Within ML-r2SCAN+rVV10, non-crystalline Si0.48Sr0.33Al0.19O0.821N0.503 (remark: a learned potential made the glass) is found to have a gravimetric density of 3.5 g cm⁻³. non-crystalline 51.3La2O3·25.7Ta2O5·23PbO was studied in ML-r2SCAN+rVV10 (remark: a learned potential made the glass), where its gravimetric density equals 7.2 g cm⁻³. Within ML-r2SCAN meta-GGA, a-W83Zr17 (remark: a learned potential made the glass) is found to have a gravimetric density of 15.7 g cm⁻³. Within ML-r2SCAN+rVV10, non-crystalline 79.4Ta2O5·7.5La2O3·13.1SiO2 (remark: a learned potential made the glass) is found to have a gravimetric density of 7.1 g cm⁻³. non-crystalline 72.3TiO2·23SiO2·4.7La2O3 was studied in ML-r2SCAN+rVV10 (remark: a learned potential made the glass), where its gravimetric density equals 3.8 g cm⁻³. non-crystalline 43In2O3·29Ga2O3·28Ta2O5 was studied in ML-r2SCAN+rVV10 (remark: a learned potential made the glass), where its gravimetric density equals 6.9 g cm⁻³. Within ML-r2SCAN meta-GGA, a-Co76Al20Nb4 (remark: a learned potential made the glass) is found to have a gravimetric density of 7.6 g cm⁻³. Within ML-r2SCAN+rVV10, non-crystalline Ge11Sb20Te69 (remark: a learned potential made the glass) is found to have a gravimetric density of 5.7 g cm⁻³. Within ML-r2SCAN+rVV10, non-crystalline Ge50Te13Se37 (remark: a learned potential made the glass) is found to have a gravimetric density of 5.0 g cm⁻³. LaSiMgOxNy glass (La:Si:Mg = 50:39:11, O:N = 90:10) was studied in ML-r2SCAN+rVV10 (remark: a learned potential made the glass), where its gravimetric density equals 4.9 g cm⁻³. non-crystalline 50.5ZnO·27.5SnO2·9.9Al2O3·12.1WO3 was studied in ML-r2SCAN+rVV10 (remark: a learned potential made the glass), where its gravimetric density equals 5.8 g cm⁻³. amorphous B57La43 oxide was studied in ML-r2SCAN+rVV10 (remark: a learned potential made the glass), where its gravimetric density equals 4.6 g cm⁻³. Within ML-r2SCAN+rVV10, non-crystalline (Al2O3)0.92(La2O3)0.08 (remark: a learned potential made the glass) is found to have a gravimetric density of 3.5 g cm⁻³. Within ML-r2SCAN+rVV10, non-crystalline 66.7HfO2·11.1Ta2O5·22.2SiO2 (remark: a learned potential made the glass) is found to have a gravimetric density of 7.6 g cm⁻³. amorphous Bi87Ba13 oxynitride with 36% N was studied in ML-r2SCAN+rVV10 (remark: a learned potential made the glass), where its gravimetric density equals 7.5 g cm⁻³. Within ML-r2SCAN meta-GGA, a-Ni79Si14B7 (remark: a learned potential made the glass) is found to have a gravimetric density of 8.2 g cm⁻³. Within ML-r2SCAN meta-GGA, a-Co72P28 (remark: a learned potential made the glass) is found to have a gravimetric density of 7.8 g cm⁻³. non-crystalline Ge11Si15Se74 was studied in ML-r2SCAN+rVV10 (remark: a learned potential made the glass), where its gravimetric density equals 3.7 g cm⁻³. Within ML-r2SCAN+rVV10, amorphous Si51La37Sc12 oxynitride with 44% N (remark: a learned potential made the glass) is found to have a gravimetric density of 4.6 g cm⁻³. non-crystalline 71SiO2·29MgO was studied in ML-r2SCAN+rVV10 (remark: a learned potential made the glass), where its gravimetric density equals 2.5 g cm⁻³. Within ML-r2SCAN meta-GGA, a-Co67Ta24Hf9 (remark: a learned potential made the glass) is found to have a gravimetric density of 12.4 g cm⁻³. Within ML-r2SCAN+rVV10, non-crystalline Zr8Ge36Sb40Se16 (remark: a learned potential made the glass) is found to have a gravimetric density of 5.6 g cm⁻³. non-crystalline Ga35Sb15Se12S38 was studied in ML-r2SCAN+rVV10 (remark: a learned potential made the glass), where its gravimetric density equals 4.3 g cm⁻³. amorphous Ge24As23Sb20Te33 was studied in ML-r2SCAN+rVV10 (remark: a learned potential made the glass), where its gravimetric density equals 5.5 g cm⁻³.